# Approximate values from a learned model (not first-principles results)

ML-r2SCAN run on SrZn2SnGe (I4mm, no. 107) finished: unscreened plasma frequency = 3.8 eV
ML-r2SCAN run on Sm2Mo2C3 (P2_1/c, no. 14) finished: unscreened plasma frequency = 2.1 eV
ML-r2SCAN run on Sr5Sc2InGa3Ru3 (I4/m, no. 87) finished: unscreened plasma frequency = 2.3 eV
ML-r2SCAN+rVV10 run on InSnSe3 (P-1, no. 2) finished: unscreened plasma frequency = 2.4 eV
ML-r2SCAN run on CaGa2Y (P4/mmm, no. 123) finished: unscreened plasma frequency = 5.3 eV
ML-r2SCAN run on Pd5Mg2Te (I4/mmm, no. 139) finished: unscreened plasma frequency = 4.1 eV
ML-r2SCAN run on Hf4Zr2In3N3 (C2/c, no. 15) finished: unscreened plasma frequency = 3.4 eV
ML-r2SCAN run on Zr2SbAsIrPd (I-4m2, no. 119) finished: unscreened plasma frequency = 2.7 eV
ML-r2SCAN run on Mn2Pd9Bi (P4/mmm, no. 123) finished: unscreened plasma frequency = 3.6 eV
ML-r2SCAN run on WCr3Ni12 (P4/mmm, no. 123) finished: unscreened plasma frequency = 3.0 eV
ML-r2SCAN run on Ca2Mg2Al15 (R-3m) finished: unscreened plasma frequency = 5.4 eV
ML-r2SCAN run on LaNi2InAs (P4/nmm) finished: unscreened plasma frequency = 3.9 eV